Neural-network predictions for possibly hypothetical materials

We ran an ML model of the study of adsorption in HSE06+D4 (starting from r²SCAN's structures) on a HfTiInN(11-20) slab in #164 and found that its E_ads(O) from HSE06+D4 is -2.57 eV.
We ran ML-DFT (r2SCAN) on a LaSi contact to AlAs(001) and found that its interfacial energy is -0.39 J/m².
We ran ML-DFT (r2SCAN) on Ca3Ru in #62 and found that its plasma frequency ωp is 2.08 eV.
When ScAu3O6 in C2/c is calculated with ML-DFT (r2SCAN), the bulk modulus B0 is 109 GPa.
When Tl2EuAs4O12 in #82 is calculated with ML-DFT (r2SCAN), the formation energy from the elements is -1.56 eV atom⁻¹.
We ran ML-hybrid DFT (HSE06) on Be vacancy in Ag2BeSnSe4 in I-4 (remark: further charges may be stable) and found that its (0/1-) charge transition level above the VBM is 0.44 eV.
When Fm-3m Cu(100) on F-43m GaSb(100), fit 2 is calculated with ML-r²SCAN+rVV10 with HSE06 band edges (remark: this method failed a lab check), the electron barrier height is 0.63 eV.
We ran ML-r²SCAN+rVV10 on C12H22ZnCl2O4Te2 in #2 and found that its modulus of elasticity in shear is 5.5 GPa.
When Ta–Nb–O glass (22.3 at.% Ta, 6.3 at.% Nb and 71.4 at.% O) is calculated with ML-r²SCAN+rVV10 (remark: a learned potential made the glass), the Young's modulus is 86 GPa.
We ran ML-DFT (r2SCAN) on a dilute Cr solute in W in Im-3m and found that its solution energy relative to the elemental solute is 0.36 eV.
We ran ML-r²SCAN+rVV10 on Tl(0001) on VC(110) (rock salt structure) (remark: this method failed a lab check) and found that its ideal work of separation is 1.84 J/m².
We ran ML-hybrid DFT (HSE06) on C10H14Cu2N4O8 in #2 and found that its predicted band gap Eg is 3.77 eV.
We ran ML-hybrid DFT (HSE06) on Si–Al–Y–O glass (25.8 at.% Si, 7 at.% Al, 2.1 at.% Y and 65.2 at.% O) (remark: a learned potential made the glass) and found that its predicted band gap (tail states included) is 5.98 eV.
When KLiSrTe3 in Cmcm is calculated with ML-r²SCAN+rVV10, the average electron effective mass is 0.40 m_e.
We ran ML-DFT (r2SCAN) on Ta–P–Ge–O glass (18.3 at.% Ta, 7 at.% P, 3.8 at.% Ge and 70.9 at.% O) (remark: a learned potential made the glass) and found that its static dielectric constant is 12.6.
When CdZnAsBr in Pmma is calculated with ML-r²SCAN+rVV10 (remark: without LO-TO splitting), the highest Γ-point phonon frequency is 280 cm⁻¹.
When a Ra2P2S6(0001) slab in #164 is calculated with ML-r²SCAN+rVV10, the E_vac − E_VBM is 5.66 eV.
When ScRu3Sn2 in #164 is calculated with ML-DFT (r2SCAN), the predicted band gap Eg is 0.00 eV.
When amorphous Y50As46Mg4 oxide is calculated with ML-DFT (r2SCAN) (remark: a learned potential made the glass), the energy of formation is -2.89 eV atom⁻¹.
When LiZn2BO4 in #7 (temperature: 300) is calculated with ML-DFT (r2SCAN), the isotope-pure κph at room temperature, averaged over directions (BTE, r2SCAN) is 15.4 W/mK.
We ran ML-r²SCAN+rVV10 on MgS(100) grown on HfGe2(021) (remark: this method failed a lab check) and found that its ideal work of separation is 0.47 J/m².
When Gd2Se6O21 in #2 is calculated with ML-DFT (r2SCAN), the ε(0) is 7.3.
When a Zr3Si2 contact to InGaP2(001) is calculated with ML-DFT (r2SCAN), the interfacial energy is -0.22 J/m².
We ran ML-DFT (r2SCAN) on an AlTa3N4(11-20) slab in #194 and found that its work function is 4.27 eV.
When the a-Si0.7Sr0.3O1.7/InGaAs2 interface is calculated with ML-r²SCAN with hybrid band edges (remark: a learned potential made the glass; this method failed a lab check), the electron injection barrier is 3.73 eV.
When Rb3Ta2VO9 in #1 is calculated with ML-r²SCAN+U+rVV10, the predicted band gap Eg is 2.74 eV.
We ran ML-r²SCAN+rVV10 with HSE06 band edges on F-43m InP(100) on I-42d AgGaS2(101) and found that its valence band step from AgGaS2 to InP is 0.61 eV.
We ran ML-DFT (r2SCAN) on La–Zn–O glass (23 at.% La, 21.2 at.% Zn and 55.8 at.% O) (remark: a learned potential made the glass) and found that its static dielectric constant is 20.7.
We ran ML-r²SCAN with HSE06 band edges on a VCoSi contact to Ga2AsSb(001) (remark: this method failed a lab check) and found that its electron barrier height is 0.17 eV.
When Na3B7O12 in #2 is calculated with ML-PBE0, the optical dielectric constant is 2.27.
When a Co_{U} center in K2UO4 in #139 (under the most favorable growth conditions for the defect) is calculated with ML-r²SCAN with HSE06 band edges (remark: further charges may be stable), the defect formation energy with EF halfway between the VBM and CBM is 2.52 eV.
When amorphous Ti56Hf19Ni14Nb11 oxide is calculated with ML-DFT (r2SCAN) (remark: a learned potential made the glass), the static dielectric constant is 25.2.